Estimates, from a fitted model

ML-estimated band gap [eV]
Hg0.9Zn0.1Te: 0.15
CuZn2Ga0.3In0.7S4: 2.20
Eu0.96Zn0.04S: 1.76
Li5LuC6O8: 3.77
AgSb3PbS6: 1.38
KCu2B3Bi: 1.08
Sb1.9Bi0.1Te3: 0.23
RbZnYSe3: 2.52
Ba3GeSe: 0.62
Ba2SiTe0.4Se1.6S2: 2.74
WS1.02Se0.98: 1.79
CuMg(SeO4)2: 3.12
Cs2PdBr3.6F0.4: 1.85
Zn2BiB5O11: 4.02
Se0.87Te0.13: 1.59
TbAgO2: 3.43
Ba3Sm2(SbS4)4: 2.08
CdAlP2 (I-42d, tetragonal): 2.16
Lu0.75Nd0.25VO4: 3.61
SrInGaTeSe3: 2.08
Na0.2Li0.8TaWO6: 3.72
Cs0.58Rb1.42H2SeCl4O2: 3.94
KHfAgTe3: 0.72
K2TePbF10: 4.81
LiAlSe1.9S0.1: 4.08
CuGa0.34In0.66Se2: 1.18
MnFeS2F: 1.48
Cr1.24Sb0.76Te2S: 0.28
Al0.31Ga0.69As: 1.83
Ge0.93Sn0.07S: 1.53
CsTa3Se2S12: 1.60
Sm2P2Pb4Cl2O13: 3.68